Estimated by a model fitted to DFT

ML-predicted r²SCAN+rVV10 predicts that Imm2 SrSi6N8(010) with a P6422 TaSi2(0001) overlayer (remark: this method failed a lab check: work of separation) has an ideal work of separation of 2.59 J/m^2.
ML-predicted r²SCAN+rVV10 predicts that F-43m DyNiSb(110) with a F-43m InSb(110) overlayer has an ideal work of separation of 1.56 J/m^2.
ML-predicted r²SCAN+rVV10 gives Fm-3m CaO(100) with a Fm-3m Fe3Al(110) overlayer (remark: this method failed a lab check: work of separation) an ideal work of separation of 1.26 J/m^2.
ML-predicted r²SCAN+rVV10 gives La(001)/Y-terminated YB2(0001) (remark: this method has passed no lab check, and failed one on pairs that react) an ideal work of separation of 1.6 J/m^2.
ML-predicted r²SCAN+rVV10 predicts that P63/mmc Cr2AlC(0001) with a Cmcm TaB(001) overlayer has an ideal work of separation of 4.91 J/m^2.
ML-predicted r²SCAN+rVV10 gives P63/mmc Be(0001) with a Pm-3m ThRh3(111) overlayer an ideal work of separation of 4.09 J/m^2.
ML-predicted r²SCAN+rVV10 predicts that Fm-3m Pt(100) on P-3m1 La2O3(0001) (remark: this method failed a lab check: work of separation) has an ideal work of separation of 1.55 J/m^2.
ML-predicted r²SCAN+rVV10 gives F-43m GaP(110) with a Cmcm YGe(010) overlayer (remark: this method failed a lab check: work of separation) an ideal work of separation of 1.49 J/m^2.
ML-predicted r²SCAN+rVV10 gives Fm-3m Co(110) on Fd-3m Lu2Ti2O7(110) (remark: this method failed a lab check: work of separation) an ideal work of separation of 1.37 J/m^2.
ML-predicted r²SCAN+rVV10 gives Fm-3m LaS(100) with a P63/mmc PtSb(10-10) overlayer an ideal work of separation of 1.48 J/m^2.
ML-predicted r²SCAN+rVV10 predicts that R-3c Ti2O3(0001) on P63/mmc ZrNi3(0001) has an ideal work of separation of 2.78 J/m^2.
ML-predicted r²SCAN+rVV10 gives I4/mcm Ni2B(110) with a P4/mbm Nb3B2(111) overlayer an ideal work of separation of 4.85 J/m^2.
ML-predicted r²SCAN+rVV10 gives Pt(111)/Al-terminated Ti2AlN(0001) (remark: this method has passed no lab check, and failed one on pairs that react) an ideal work of separation of 5.14 J/m^2.
ML-predicted r²SCAN+rVV10 predicts that P4132 Nb3Al2C(100) with a P-6m2 MoC(10-10) overlayer has an ideal work of separation of 4.32 J/m^2.
ML-predicted r²SCAN+rVV10 gives Fm-3m Ag(111) with a Pmmn Cu3Al(100) overlayer an ideal work of separation of 2.36 J/m^2.
ML-predicted r²SCAN+rVV10 predicts that I-4 Cu2ZnSnS4(001) with a Pnma Cs2S(100) overlayer has an ideal work of separation of 0.85 J/m^2.
ML-predicted r²SCAN+rVV10 gives I41/amd Mg2NF(001) with a F-43m InSb(100) overlayer an ideal work of separation of 0.65 J/m^2.
ML-predicted r²SCAN+rVV10 predicts that Y(0001)/N-terminated Ti3AlN(111) (remark: this method has passed no lab check, and failed one on pairs that react) has an ideal work of separation of 3.11 J/m^2.
ML-predicted r²SCAN+rVV10 predicts that F-43m SiC(110) with a F-43m BeSe(100) overlayer has an ideal work of separation of 1.25 J/m^2.
ML-predicted r²SCAN+rVV10 predicts that I4/mmm Sr3Ti2O7(001) with a Pm-3m TbMg(110) overlayer (remark: this method failed a lab check: work of separation) has an ideal work of separation of 1.45 J/m^2.
ML-predicted r²SCAN+rVV10 gives Pm-3m SrHg(111) with a P4/mmm MnPt(001) overlayer an ideal work of separation of 2.21 J/m^2.
ML-predicted r²SCAN+rVV10 gives P63/mmc CuS(0001) with a P63/mmc AlTi4N3(0001) overlayer an ideal work of separation of 5.26 J/m^2.
ML-predicted r²SCAN+rVV10 gives Fm-3m Fe3Si(111) with a P63/mmc Cd(0001) overlayer an ideal work of separation of 2.07 J/m^2.
ML-predicted r²SCAN+rVV10 gives Im-3m W(110) on Pnnm CuSe2(101) an ideal work of separation of 3.42 J/m^2.